{"formula": "non-crystalline silicon scandium tantalum oxynitride (Sc/(Si+Sc+Ta) = 0.17, Ta/(Si+Sc+Ta) = 0.14, N/(N+O) = 0.12)", "xc": "ML-HSE", "remark": "a learned potential made the glass", "predicted gap with tail states [eV]": 4.42}